Estimates, from a fitted model

# ML-estimated bandgap [eV]
K2Co3P4H4O12 3.77
GeSiO₄ 6.80
BaErCuSe3 1.99
NaAg3ZrSe4 1.78
NaK2P 1.15
Sn₀.₁Cu₀.₉TbSeO 2.33
Cs₂RbAuCl₆ 1.98
Zn₃Gd₂(PS₄)₄ 3.09